ML estimates for possibly hypothetical materials (not first-principles results).

When tetragonal Ho18Mg2Bi4P15Rh (P-4m2, #115) is calculated with ML-r²SCAN+rVV10 (remark: 4f levels left out), the estimated E_gap with SO coupling is 0.00 eV.

When Na2PdS2 (Immm) is calculated with ML-r²SCAN+rVV10 and r²SCAN, the total intensity of the IR-active modes is 970 km/mol.

When orthorhombic sodium yttrium oxide (Na4Y2O5) (Cmmm, #65) is calculated with ML-DFT-r2SCAN, the Young's modulus E is 111 GPa.

When R-3m TlBiTe2(0001) on Pn-3m Cu2O(110) is calculated with ML-r²SCAN+rVV10, the shortest film–substrate distance is 2.45 Å.

We ran ML-DFT-r2SCAN on Mg3AlNi4Ge4Rh4 (P321) and found that its density is 7.82 g/cm^3.

We ran ML-DFT-r2SCAN on tetragonal Al4Fe9Co3Ir12 intermetallic (I4/mmm, #139) and found that its ε2^inter(2 eV) is 27.4.

When cubic potassium uranium fluoride (KUF6) (Fm-3m, #225) is calculated with ML-r²SCAN+U shifted to the HSE06 gap, the index of refraction n for 589 nm light is 1.41.

We ran ML-DFT-r2SCAN on tetragonal Y35TiNb15Cd21 intermetallic (I4/mmm, #139) and found that its Poisson's ratio σ is 0.305.